Learned estimates of DFT results for materials that may not exist (not calculations).

With ML-r²SCAN, we obtain for ClCa4Ni5 (P4/mmm) a Drude plasma frequency of 3.21 eV. Calculations on La3Ga2 (I4/mmm) with ML-r²SCAN yield a Drude plasma frequency of 3.20 eV. With ML-r²SCAN, we obtain for Ba2MgAg3 (Fmmm) a Drude plasma frequency of 3.81 eV. Calculations on hexagonal MoTiP (P-62m, #189) with ML-r²SCAN+rVV10 yield a Drude plasma frequency of 2.37 eV.